Surrogate-model predictions

| formula | theory | remark | ideal work of separation (W_sep) [J m⁻²] |
|---|---|---|---|
| LiC(112)/KZnF₃(110) interface | surrogate r2SCAN+rVV10 | - | 1.1 |
| P6/mmm ScB2(11-20) on Fm-3m AcH2(111) | surrogate r2SCAN+rVV10 | - | 1.8 |
| InP(100)/GaSb(100) interface | surrogate r2SCAN+rVV10 | - | 2.76 |
| Ag(111)/Cr₃C(001) interface | surrogate r2SCAN+rVV10 | - | 3.15 |
| Li₃Sb(111)/Ba₂PCl(0001) interface | surrogate r2SCAN+rVV10 | - | 0.42 |
| Nb₃Te(111)/YOF(0001) interface | surrogate r2SCAN+rVV10 | this method failed a lab check: work of separation | 0.99 |
| Pt₂Ge₃(100)/BaPdS₂(110) interface | surrogate r2SCAN+rVV10 | this method failed a lab check: work of separation | 1.13 |
| TaRu(101)/Cu₃Ge(100) interface | surrogate r2SCAN+rVV10 | - | 3.66 |
| MnPd(110)/LaOF(101) interface | surrogate r2SCAN+rVV10 | this method failed a lab check: work of separation | 1.23 |
| Ir₃Ge₇(100)/SmSF(001) interface | surrogate r2SCAN+rVV10 | this method failed a lab check: work of separation | 0.99 |
| TaB₂(0001)/Sc₃InN(100) interface | surrogate r2SCAN+rVV10 | - | 3.8 |
| bcc W(100)/CdF₂(110) interface | surrogate r2SCAN+rVV10 | this method failed a lab check: work of separation | 2.36 |
| Cu₂HgSiTe₄(001)/NaCl(100) interface | surrogate r2SCAN+rVV10 | - | 0.24 |
| AlF₃(011̄2)/MgCN₂(011̄2) interface | surrogate r2SCAN+rVV10 | - | 0.86 |
| K₃P(101̄0)/Ta₂O₅(100) interface | surrogate r2SCAN+rVV10 | - | 0.74 |
| BaAg₂(011)/CoSn(0001) interface | surrogate r2SCAN+rVV10 | - | 1.84 |